Predictions of a model fitted to DFT

Formula; Space group; Theory; Refractive index along the c axis at 589 nm
Li12MgZn4Cd5S16; P-1; ML-r²SCAN+rVV10 shifted to the HSE06 gap; 2.21
NH4PbF3; R3; ML-r²SCAN shifted to the HSE06 gap; 1.68
PbY2S4; Pnma; ML-r²SCAN shifted to the HSE06 gap; 2.79
LiInSnSe4; I-4; ML-r²SCAN+rVV10 shifted to the HSE06 gap; 2.78
NaNi(CN)3; R-3; ML-r²SCAN shifted to the HSE06 gap; 1.77
K2PdS2; Immm; ML-r²SCAN shifted to the HSE06 gap; 2.03
Ca6Br2ClF9; P-6m2; ML-r²SCAN shifted to the HSE06 gap; 1.66
RaCa2BeSe4; Cmcm; ML-r²SCAN+rVV10 shifted to the HSE06 gap; 2.38
RaYCrO4; Pnma; ML-r²SCAN+U shifted to the HSE06 gap; 2.10
Rb2SnF5Cl; I4mm; ML-r²SCAN+rVV10 shifted to the HSE06 gap; 1.50
Cs6Zn5F16; Cmce; ML-r²SCAN+U shifted to the HSE06 gap; 1.53
RbCs2CuS2; I4/mmm; ML-r²SCAN+rVV10 shifted to the HSE06 gap; 2.08
Zn3TeSe2; Cc; ML-r²SCAN shifted to the HSE06 gap; 2.82
CaMg2WO6; R3; ML-r²SCAN shifted to the HSE06 gap; 2.01
Ba3Sr9Mo8N8O24; Pma2; ML-r²SCAN shifted to the HSE06 gap; 2.20
Sn4Te3O; Pmn21; ML-r²SCAN+rVV10 shifted to the HSE06 gap; 4.32
EuScGe2O7; C2; ML-r²SCAN shifted to the HSE06 gap; 1.81
SrNdAl3O7; Cmm2; ML-r²SCAN shifted to the HSE06 gap; 1.75
Mg3CaTc2O6; P-3m1; ML-r²SCAN shifted to the HSE06 gap; 2.39
potassium zirconate (K2ZrO3); P63/mcm; ML-r²SCAN shifted to the HSE06 gap; 1.82
RbZnSe; Immm; ML-r²SCAN+rVV10 shifted to the HSE06 gap; 2.18
Rb2ZnPbI6; Cmcm; ML-r²SCAN shifted to the HSE06 gap+SOC; 2.27
MgHgZn2Te4; Pmmn; ML-r²SCAN+rVV10 shifted to the HSE06 gap; 3.15
Li2ZnGeS4; P3c1; ML-r²SCAN shifted to the HSE06 gap; 2.25
OsSi2P4; Cc; ML-r²SCAN shifted to the HSE06 gap; 4.20
BaSr(CO3)2; P321; ML-r²SCAN shifted to the HSE06 gap; 1.57
Ba2ScUS6; P21/c; ML-r²SCAN+rVV10 shifted to the HSE06 gap; 2.66
Ba3Dy2Sn3S12; Pmc21; ML-r²SCAN shifted to the HSE06 gap; 2.66
Li3CoO4; Pmn21; ML-r²SCAN+U shifted to the HSE06 gap; 2.38
FeGa2S4; I-42m; ML-r²SCAN shifted to the HSE06 gap; 2.41
Cs6KRb2Li3As4; P3m1; ML-r²SCAN+rVV10 shifted to the HSE06 gap; 3.22
Li5NbSi2N6; R-3m; ML-r²SCAN shifted to the HSE06 gap+SOC; 2.48